compound & symmetry & method & remark & highest optical phonon frequency at Γ [1/cm] \\
\hline
Pt2FeO2(BO3) & Pbam & ML-r2SCAN+U & without LO-TO splitting & 1305 \\
cubic Cs$_4$HfSe$_4$ & P$\bar{4}$3n, #218 & ML-r2SCAN+rVV10 & without LO-TO splitting & 246 \\
MnVF5·2H2O & Imma & ML-r2SCAN+U & without LO-TO splitting & 3694 \\
tetragonal Sc$_4$Cd$_4$InBi$_3$Se$_{16}$ & P4/mmm, #123 & ML-r2SCANh & without LO-TO splitting & 273 \\
orthorhombic CaPb$_3$CO$_9$ & Ima2, #46 & ML-r²SCAN & without LO-TO splitting & 1251 \\
Li2AgP & Cmcm & ML-r2SCAN+rVV10 & without LO-TO splitting & 414 \\
monoclinic Sr$_3$Sc$_{14}$Ga$_8$N$_{24}$ & C2/c, #15 & ML-r²SCAN & without LO-TO splitting & 749 \\
hexagonal Nb$_4$Co$_4$Ge$_7$ & P6$_2$22, #180 & ML-r²SCAN & without LO-TO splitting & 317 \\
monoclinic ZnNiV$_2$O$_7$ & C2, #5 & ML-r2SCAN+U & without LO-TO splitting & 942 \\
monoclinic Au$_4$SiP$_{10}$ & Cm, #8 & ML-r²SCAN & without LO-TO splitting & 506 \\
trigonal Bi$_2$Sn$_2$Se$_5$ & P$\bar{3}$m1, #164 & ML-r2SCAN+rVV10 & without LO-TO splitting & 176 \\
cubic K$_2$WO$_4$ (potassium wolframate) & Fd$\bar{3}$m, #227 & ML-r²SCAN & without LO-TO splitting & 954 \\
Cu3Sn & Cmcm & ML-r²SCAN & without LO-TO splitting & 222 \\
rhombohedral HgMn$_3$S$_4$ & R3m, #160 & ML-r²SCAN & without LO-TO splitting & 325 \\
monoclinic C$_{10}$H$_{12}$Br$_2$O$_4$ & P2$_1$/c, #14 & ML-HSE & without LO-TO splitting & 3290 \\
Be4SiO3N2 & I-4m2 & ML-HSE & without LO-TO splitting & 1001 \\
tetragonal Ca$_3$W$_2$O$_9$ & P4, #75 & ML-HSE & without LO-TO splitting & 953 \\
Rb3B6H12O4Br & P63mc & ML-r²SCAN & without LO-TO splitting & 2807 \\
RaZnGeO4 & P63 & ML-r2SCAN+rVV10 & without LO-TO splitting & 820 \\
Sr5HfSiP2O14 & C2/c & ML-r²SCAN & without LO-TO splitting & 1108 \\
Na2NiO2 & Immm & ML-r2SCAN+U & without LO-TO splitting & 591 \\
tetragonal Mg$_3$Zn$_2$Ni$_{12}$O$_{23}$ & P$\bar{4}$2m, #111 & ML-r2SCAN+U & without LO-TO splitting & 695 \\
rhombohedral K$_3$Sc$_5$Mn$_2$Sb$_3$S$_5$ & R3m, #160 & ML-r2SCAN+rVV10 & without LO-TO splitting & 342 \\
monoclinic Gd$_2$Be$_2$GeO$_7$ & P2$_1$, #4 & ML-r²SCAN & without LO-TO splitting & 945 \\
tetragonal BaSe$_2$ (barium diselenide) & I4/mcm, #140 & ML-r2SCAN+rVV10 & without LO-TO splitting & 258 \\
orthorhombic Ba$_3$ZnO$_4$ & Cmm2, #35 & ML-r²SCAN & without LO-TO splitting & 527 \\
monoclinic Al$_2$Zn$_3$GaSb$_3$S$_3$ & P2$_1$/m, #11 & ML-r²SCAN & without LO-TO splitting & 434 \\
Ca2PtAu & Amm2 & ML-r²SCAN & without LO-TO splitting & 192 \\
orthorhombic NbBC & Cmcm, #63 & ML-r²SCAN & without LO-TO splitting & 945 \\
orthorhombic LiYMgCrN$_4$ & Imm2, #44 & ML-r²SCAN & without LO-TO splitting & 889 \\
orthorhombic RbMnZrF$_7$ & Cmcm, #63 & ML-r2SCAN+U & without LO-TO splitting & 596 \\
Cs2MoF6 & Fm-3m & ML-r2SCAN+U & without LO-TO splitting & 579 \\